Approximate values: calculated results with some random noise added.

The approximate hybrid DFT (HSE06) data give the partition energy in Si0.5Ge0.5 relative to Si for the Si0.5Ge0.5/Si(110) heterostructure with an interfacial Ge or Si atom replaced by Pb (at a coverage of 1.19 × 10¹⁴ atoms cm⁻²) (remark: the alloy is an ordered stand-in) as -0.10 eV.
The approximate DFT (r2SCAN) data give the energy change on moving the impurity from the interior of GaN to the interior of AlN for Cu as an interstitial at the interface of AlN on GaN(0001) (2.85×10¹⁴ per cm²) as 0.8 eV.
The approximate DFT (r2SCAN) energy change on moving the impurity from the interior of InP to the interior of In0.5Al0.5As for a substitutional Te impurity (As or P site) at the In0.5Al0.5As/InP(001) interface (at a coverage of 1.43 × 10¹⁴ atoms cm⁻²) is about 0.06 eV.
The approximate hybrid DFT (HSE06) functional places the partition energy in Si0.5Ge0.5 relative to Si for the Si0.5Ge0.5/Si(001) heterostructure with an interfacial Ge or Si atom replaced by Sb (at a coverage of 1.69 × 10¹⁴ atoms cm⁻²) (remark: the alloy is an ordered stand-in) at 0.01 eV.
Approximate hybrid DFT (HSE06) predicts the energy change on moving the impurity from the interior of GaAs to the interior of In0.25Ga0.75As for a substitutional Sc impurity (Ga or In site) at the In0.25Ga0.75As/GaAs(001) interface (at a coverage of 1.56 × 10¹⁴ atoms cm⁻²) to be about -0.21 eV.
